Approximate values from a learned model for real and hypothetical materials.

ML-r²SCAN run on Ca₅LuTaGe₄ (P4mm) finished: atomization energy per atom = 4.08 eV atom⁻¹
ML-HSE06 run on GeS2 (P42/nmc), Cl on S's site (remark: further charges may be stable) finished: transition level ε(0/1-) measured down from the CBM = 0.69 eV
ML-r2SCAN + SOC run on SrSe₂ (P1) finished: linear-in-k valence-band spin-splitting parameter = 0.1450 eV Å
ML-r²SCAN run on FeSi₈Ir₃(010) surface (Pnnm) finished: mean of the two principal surface stresses (tension positive) = 0.28 N/m